Machine-learning estimates, not calculations

A-La2O3, Ge-on-La substitution with Be substituting for La as its nearest neighbour
functional: estimated HSE06
defect-pair binding energy for Be_La(-1) + Ge_La(-3) → Be_La–Ge_La(-4): 0.22 eV

β-Si3N4, Ba at a site normally held by Si adjacent to O occupying one N site
functional: estimated HSE06
energy released by the reaction Ba_Si(-1) + O_N(+1) → Ba_Si–O_N(0): 2.54 eV

ZB InP, C in place of one P atom next to a Ti atom occupying an In site
functional: ML-estimated HSE06
equilibrium binding energy at the conduction band's bottom: 0.09 eV

wurtzite AlN, Na_i defect adjacent to an interstitial Mn atom
functional: surrogate HSE06
binding energy of the +4 complex: -1.19 eV

molybdenite (MoS2) (P63/mmc), complex of a Nb_Mo substitution and a strontium atom occupying a molybdenum site
functional: ML-HSE06
binding energy with the Fermi level at the conduction band's bottom: -0.9 eV

zinc-blende GaAs, Ta at a site normally held by Ga and interstitial Li side by side
functional: surrogate HSE06
binding energy (positive if they attract) (Ta_Ga(0) + Li_i(+1) → Ta_Ga–Li_i(+1)): 0.19 eV

ZnTe (F-43m), first-neighbour pair formed by Hf on the Zn sublattice and substitutional Ti on the Zn site
functional: surrogate HSE06
binding energy (positive if they attract) (Hf_Zn(+2) + Ti_Zn(0) → Hf_Zn–Ti_Zn(+2)): 0.23 eV

4H-SiC, complex of an extra C atom between lattice sites and Sn at a site normally held by C at nearest-neighbour separation
functional: ML-HSE06
binding energy (positive if they attract) (Sn_C(0) + C_i(0) → Sn_C–C_i(0)): 0.85 eV

zincite (ZnO), Nb at a Zn site beside a Na atom occupying a Zn site
functional: estimated HSE06
neutral-state association energy: 3.11 eV

h-BN, Zn_B substitutional defect in the first coordination shell of one Li atom in place of a host B atom
functional: ML-estimated HSE06
charge-neutral pair binding energy: 1.72 eV

silicon, Sb substituting for Si immediately neighbouring Cu at an interstitial site
functional: ML-predicted HSE06
pair binding energy at total charge +2: -0.4 eV

diamond-cubic Ge, nearest-neighbor pair of Te substituting for Ge and a S atom occupying a Ge site
functional: ML-predicted HSE06
binding energy of the complex formed via S_Ge(0) + Te_Ge(+2) + 2 e⁻ → S_Ge–Te_Ge(0): 1.67 eV

crystalline InGaZnO4, with Ga and Zn ordered in rows, Al_Ga-Nb_Zn pair
functional: estimated HSE06
neutral binding energy: 0.04 eV

β-Ga2O3 (C2/m), complex of a vacancy on the Ga site and a K interstitial
functional: estimated HSE06
energy gain upon v_Ga(-3) + K_i(+1) → v_Ga–K_i(-2): 2.67 eV

α-Al2O3, Zr_Al substitution beside W substituting for Al
functional: estimated HSE06
association energy for W_Al(+1) + Zr_Al(+1) → W_Al–Zr_Al(+2): -0.11 eV

tetragonal SrTiO3, Fe_Ti-V_Ti complex
functional: estimated HSE06
equilibrium binding energy at the conduction band's bottom: -0.49 eV

In0.5Ga0.5As, with In and Ga in alternate (001) planes (the real alloy is mostly random), C on As's site next to interstitial Cl
functional: surrogate HSE06
Fermi-level-dependent binding energy at mid-gap: 1.01 eV

HfZrO4 (Pc), Y on Hf's site next to interstitial O, an ordered alloy
functional: ML-estimated HSE06
binding energy evaluated at mid-gap: 0.11 eV

alpha-quartz SiO2 (P3221), Ge_Si-Te_O complex
functional: surrogate HSE06
binding energy (Fermi level at mid-gap): 0.63 eV

bixbyite In2O3, Na on the In sublattice in the first coordination shell of the Sr_In substitutional defect
functional: ML-estimated HSE06
binding energy associated with Na_In(-2) + Sr_In(-1) → Na_In–Sr_In(-3): -0.74 eV

diamond (C), Cr interstitial next to As at a site normally held by C
functional: estimated HSE06
binding energy for E_F pinned at the valence band's top: -1.64 eV

rutile TiO2, Ca_Ti-Li_Ti complex
functional: ML-HSE06
pair binding energy (Ca_Ti(-2) + Li_Ti(-1) → Ca_Ti–Li_Ti(-3)): 0.25 eV

wurtzite GaN (P63mc), manganese substituting for gallium beside a Ge_Ga substitution
functional: ML-HSE06
binding energy for E_F pinned at the valence band's top: -0.79 eV

ferroelectric orthorhombic HfO2, Al on Hf's site next to Lu on Hf's site
functional: estimated HSE06
binding energy of the neutral pair: 1.26 eV